Estimates, from a fitted model

# ML-estimated Debye temperature θ_D [K]; ML-estimated formation enthalpy [eV/atom]
YNi0.03Ru2.97Si2: 462 -0.73
Ag3P: 203 0.03
Ca3La2(SiO4)3: 527 -3.55
Hf0.94Ta0.06 [P63/mmc, No. 194]: 217 -0.05
ScCdNi4: 366 -0.35
LaFe4Si12: 665 -0.36
K3SeBr7: 143 -1.16
Mn2InRh: 300 -0.30